{"compound": "Al14Mg3O24", "space_group": "Cm", "system": "O-site As (As_O), in the growth that favours it most", "method": "ML-r2SCAN with HSE06 band edges", "remark": "further charges may be stable", "formation energy (E_F = E_g/2) [eV]": 3.52}
{"compound": "Nb4AlCu7O16", "space_group": "Pmn21", "system": "at 300 K", "method": "ML-DFT-r2SCAN", "isotope-pure lattice thermal conductivity (LTC) [W m⁻¹ K⁻¹]": 1.21}